# Predictions of a model fitted to DFT (not simulated directly)

Calculations on tetragonal Mn3LaBa6Se6Br8F in P-4m2, tetragonal with ML-DFT-r2SCAN yield a me* in the ab plane of 3 m₀.
Calculations on In2FeBi2BO9 in Cm with ML-r2SCAN shifted to the HSE06 gap yield a predicted optical absorption onset relative to Eg of 0.21 eV.